All values below are estimates from a machine-learned model of what the named method would give, not calculations or measurements. Some random noise has been added.

In the ML-HSE06 description of Sn at a site normally held by Zn and the Sb_O substitutional defect on neighbouring sites in wurtzite ZnO, the pair binding energy (energy of the isolated neutral defects minus that of the neutral pair) is about 1.8 eV.
Method: ML-HSE06; property: association energy (energy released on pairing, with all species neutral); structure: the Cl_i defect next to interstitial Ni in bixbyite Sc2O3; value: 4.2 eV.
Entry for Sb on a host lattice site at the junction of Bi and Si(001) (remark: an idealized interface): ML-r2SCAN bulk-to-interface segregation energy = about -0.9 eV.
For an interface between Pt7Cu and Si(110) containing one Nb atom in an interstitial position (remark: an idealized interface), the dopant segregation energy at the ML-r2SCAN level of theory is -2.5 eV.
For an interstitial F atom directly beside the Pd_i defect in ZrSiO4, the association energy (energy released on pairing, with all species neutral) at the ML-HSE06 level of theory is 4.6 eV.
Within ML-r2SCAN, the segregation energy (best interface site versus semiconductor bulk, negative values favour pile-up) for one Mg atom in place of a host Ge atom located at the Ge(110)/Pt2Sn3 boundary (remark: an idealized interface) comes to about -2.0 eV.
ML-r2SCAN best-site segregation energy for interstitial Co at the boundary between Si(110) and a film of NiP (remark: an idealized interface): -2.2 eV.
